Task: estimate the ML-r²SCAN result for Cs2Rb3As5H20C10O30 [P-1] (remark: without LO-TO splitting).
Answer: highest-frequency Γ mode without LO–TO splitting 3547 cm^-1

Task: estimate the ML-r²SCAN result for V4GaFe3O16 (vanadium gallium iron oxide) [R3] (remark: without LO-TO splitting).
Answer: highest-frequency Γ mode without LO–TO splitting 969 cm^-1

Task: estimate the ML-r²SCAN result for Na2ZnTe2 (sodium zinc telluride) [Ibam] (remark: without LO-TO splitting).
Answer: highest-frequency Γ mode without LO–TO splitting 202 cm^-1

Q: What does ML-r²SCAN give for Ag8GeS6 [Pmn21] (remark: without LO-TO splitting)?
A: The highest-frequency Γ mode without LO–TO splitting is 374 cm^-1.

Task: estimate the ML-r²SCAN result for CuZnTa2O7 (copper zinc tantalum oxide) [P-1] (remark: without LO-TO splitting).
Answer: highest-frequency Γ mode without LO–TO splitting 866 cm^-1

Task: estimate the ML-r²SCAN result for Bi5LaSb2S12 [P-1] (remark: without LO-TO splitting).
Answer: highest-frequency Γ mode without LO–TO splitting 319 cm^-1

Task: estimate the ML-r2SCANh result for SnGeTeSe [Cm] (remark: without LO-TO splitting).
Answer: highest-frequency Γ mode without LO–TO splitting 173 cm^-1

Task: estimate the ML-HSE06 result for VK3O3S [P3m1] (remark: without LO-TO splitting).
Answer: highest-frequency Γ mode without LO–TO splitting 912 cm^-1

Task: estimate the ML-r2SCAN+U result for PdMnMgLaO6 [Pc] (remark: without LO-TO splitting).
Answer: highest-frequency Γ mode without LO–TO splitting 657 cm^-1

Task: estimate the ML-r2SCAN+U result for Co8Fe2Ba7GeCl2O23 [P-3m1] (remark: without LO-TO splitting).
Answer: highest-frequency Γ mode without LO–TO splitting 782 cm^-1

Task: estimate the ML-r²SCAN result for K2H6SO10Se [P-1] (remark: without LO-TO splitting).
Answer: highest-frequency Γ mode without LO–TO splitting 3512 cm^-1

Q: What does ML-r2SCAN0 give for BaSc2O7Y2 [R32] (remark: without LO-TO splitting)?
A: The highest-frequency Γ mode without LO–TO splitting is 758 cm^-1.

Task: estimate the ML-r2SCAN+rVV10 result for K3Sc3SnSe13S [P-6m2] (remark: without LO-TO splitting).
Answer: highest-frequency Γ mode without LO–TO splitting 349 cm^-1

Task: estimate the ML-r²SCAN result for Fe2AlScZrGe [Ibam] (remark: without LO-TO splitting).
Answer: highest-frequency Γ mode without LO–TO splitting 350 cm^-1

Q: What does ML-r2SCAN+rVV10 give for CsZnAs (cesium zinc arsenide) [P-6m2] (remark: without LO-TO splitting)?
A: The highest-frequency Γ mode without LO–TO splitting is 225 cm^-1.

Task: estimate the ML-r2SCAN+rVV10 result for C3H7MgNO7 [P212121] (remark: without LO-TO splitting).
Answer: highest-frequency Γ mode without LO–TO splitting 3608 cm^-1